A fitted model's guesses for known or invented materials.

With ML-r2SCAN, we obtain for Rb6OSeF2 [R-3] a phonon band center of 109 cm^-1. Calculations on ThZr2S6 [C2/m] with ML-r2SCAN+rVV10 yield a phonon band center of 205 cm^-1. Calculations on Fe2TaAl [Fm-3m] with ML-r2SCAN yield a phonon band center of 258 cm^-1. With ML-r2SCAN, we obtain for NaFeVS3 [P21/m] a phonon band center of 212 cm^-1. With ML-r2SCAN, we obtain for Eu3Lu2Co3Pb2S3F13 [P-1] a phonon band center of 206 cm^-1. Calculations on K2SnF6 [P42/mnm] with ML-r2SCAN yield a phonon band center of 237 cm^-1. With ML-r2SCAN, we obtain for MgBeTe2 [Pna21] a phonon band center of 213 cm^-1. With ML-r2SCAN, we obtain for CsMnO4 [Pnma] a phonon band center of 364 cm^-1. With ML-r2SCAN+rVV10, we obtain for Na4Co3Se7S [P63mc] a phonon band center of 167 cm^-1. With ML-r2SCAN, we obtain for Ba3La3Zr3Sc2BiO18 [P21] a phonon band center of 286 cm^-1. Calculations on Na2As6P2Pt3Rh9 [R3m] with ML-r2SCAN yield a phonon band center of 176 cm^-1. With ML-r2SCAN, we obtain for ThHfSnO6 [Pna21] a phonon band center of 343 cm^-1.